Learned estimates of DFT results for known or invented materials

With ML-r2SCAN+rVV10, we obtain for the (1 0 -1) face of monoclinic PbPuBr6 (lead plutonium bromide) (space group C2/m) (from the bulk band edges) an ionization potential of 6.87 eV.
Calculations on the (0 0 1) face of orthorhombic CaLaO(BO3) (space group Pnma) (from the bulk band edges) with ML-r2SCAN meta-GGA yield an ionization potential of 5.12 eV.